Machine-learning estimates for materials that may not exist:

ML-r²SCAN+U predicts that ZnNi<sub>3</sub>O<sub>7</sub> (R-3, #148) has a predicted E<sub>g</sub> of 1.40 eV.
an ML model of a dielectric-dependent hybrid + SOC gives KNbO3/Ba0.5Sr0.5TiO3 on SrTiO3(001) (remark: this method failed a lab check) a ΔE<sub>v</sub> (KNbO<sub>3</sub> relative to Ba<sub>0.5</sub>Sr<sub>0.5</sub>TiO<sub>3</sub>) of -0.33 eV.
ML-HSE06 with spin-orbit coupling where it matters, averaged at 300 K, over all directions gives RuC3Se8 (C2/c) a HSE06 mean hole effective mass m<sub>h</sub>* of 1.19 m_e.
ML-HSE predicts that TiZn<sub>3</sub>Ga<sub>2</sub>As<sub>2</sub>O<sub>13</sub> (P-42<sub>1</sub>m, #113) has a predicted E<sub>g</sub> of 3.84 eV.